# Machine-learning estimates

Task: estimate the ML-r2SCAN result for the crystalline RhCa/a-HfO2 interface (remark: a learned potential made the glass; this method failed a lab check).
Answer: effective workfunction Φ_eff 3.56 eV

Q: What does ML-r2SCAN give for the crystalline V3Ta/a-Al2O3 interface (remark: a learned potential made the glass; this method failed a lab check)?
A: The effective workfunction Φ_eff is 3.92 eV.

Task: estimate the ML-r2SCAN result for the Hf3Au/a-ZrO2 interface (remark: a learned potential made the glass; this method failed a lab check).
Answer: effective workfunction Φ_eff 3.71 eV

Task: estimate the ML-r2SCAN result for the Pt3Nb/a-HfO2 interface (remark: a learned potential made the glass; this method failed a lab check).
Answer: effective workfunction Φ_eff 4.59 eV